A fitted model's guesses for possibly hypothetical materials (not calculations).

Formula & Functional & Remark & Result \\
\hline
MgRh on InGaP2(001) & ML-r²SCAN & - & interface energy -0.23 J/m² \\
amorphous Al33Si24Zr22B21 oxynitride with 42% N & ML-r²SCAN with HSE06's shift & a learned potential made the glass; this method failed a lab check & estimated Tauc gap 3.89 eV \\